Approximate values from a learned model for real and hypothetical materials

Formula  Method  Remark  Modulus of elasticity in tension [GPa]
amorphous Lu53Hf47 oxynitride with 32% N  ML-r²SCAN+rVV10  a learned potential made the glass  137
amorphous Zn61Ge21Sn18 oxide  ML-r²SCAN+rVV10  a learned potential made the glass  95
amorphous FeBTe (atomic ratio Fe:B:Te = 74:18:8)  ML-DFT (r2SCAN)  a learned potential made the glass; the modulus is about 15% above a fully relaxed glass's  133
amorphous Zr–Hf–La–O–N (22.1 at.% Zr, 11.6 at.% Hf, 2.5 at.% La, 48.4 at.% O and 15.3 at.% N)  ML-r²SCAN+rVV10  a learned potential made the glass  143